Estimated by a model fitted to DFT

ML-predicted r2SCAN+rVV10 gives P3̄m1 MgBr₂(0001) on top of I4̄2d AgGaS₂(110) a W_sep of 0.17 J m⁻².

ML-predicted r2SCAN+rVV10 gives P2/c InTaO₄(110) on top of Pnma Rb₂ZnCl₄(010) a W_sep of 0.48 J m⁻².